Estimates for ideal, clean interfaces

Compound; Functional; Remark; Ideal work of separation (W_sep) [J m⁻²]
P3_121 GeO2(10-11) with an Im-3m Na(110) overlayer; estimated r²SCAN+rVV10; this method failed a lab check: work of separation; 2.28
P-3m1 PtSe2(0001) on P-3m1 HfSe2(0001); estimated r²SCAN+rVV10; this method failed a lab check: work of separation; 0.34